According to ML-r²SCAN, AgNa₅P₂ (P6₃/mmc) (for T = 300 K) has a lattice thermal conductivity without isotope scattering of 1.4 W/mK.

According to ML-r2SCAN+rVV10, GeSe₂Sr (Pm) has an isotopically pure average lattice thermal conductivity at 300 K (r2SCAN, BTE) of 3.0 W/mK.

At the ML-r2SCAN+U level, NaAcOSe (P4/nmm) (at 300 K) shows a lattice thermal conductivity without isotope scattering of 4 W/mK.

According to ML-r2SCAN+D4, Br₆Cs₂NaY (R3̄m) (temperature: 300) has an isotopically pure average lattice thermal conductivity at 300 K (r2SCAN, BTE) of 0.3 W/mK.

At the ML-r²SCAN level, SrMg2As2 (P-3m1) shows an isotopically pure average lattice thermal conductivity at 300 K (r2SCAN, BTE) of 8 W/mK.

According to ML-r²SCAN, Ba₈HfO₂₄Zr₇ (I4/mmm) (for T = 300 K) has a lattice thermal conductivity without isotope scattering of 4 W/mK.

At the ML-r²SCAN level, GaNd₃NiSe₇ (P6₃) (for T = 300 K) shows a lattice thermal conductivity without isotope scattering of 1.1 W/mK.

According to ML-r²SCAN, Pb2O(SO4) (Cmc21) (at 300 K) has a lattice thermal conductivity without isotope scattering of 0.8 W/mK.

According to ML-r²SCAN, Sr8Y4Hf3P6O35 (Cc) (at 300 K) has a lattice thermal conductivity without isotope scattering of 1.1 W/mK.

At the ML-r²SCAN level, BeCs₂O₆SeZn (P1̄) shows an isotopically pure average lattice thermal conductivity at 300 K (r2SCAN, BTE) of 0.9 W/mK.

According to ML-r²SCAN, Be₂GeMnN₄ (P4̄m2) (temperature: 300) has an isotopically pure average lattice thermal conductivity at 300 K (r2SCAN, BTE) of 79 W/mK.

At the ML-r2SCAN+rVV10 level, As₂GaLiSi₄Te (R3m) (temperature: 300) shows an isotopically pure average lattice thermal conductivity at 300 K (r2SCAN, BTE) of 16 W/mK.

At the ML-r²SCAN level, Al₃BiCdMgTe₅ (C2/c) shows an isotopically pure average lattice thermal conductivity at 300 K (r2SCAN, BTE) of 2.7 W/mK.

At the ML-r²SCAN level, ZnGe2O5 (P-1) (at 300 K) shows a lattice thermal conductivity without isotope scattering of 6 W/mK.

According to ML-r²SCAN, Li₂TeO₄ (lithium tellurate) (Pbcn) (for T = 300 K) has a lattice thermal conductivity without isotope scattering of 4 W/mK.

At the ML-r2SCAN+rVV10 level, Be₅SeTe₄ (P3m1) (for T = 300 K) shows a lattice thermal conductivity without isotope scattering of 55 W/mK.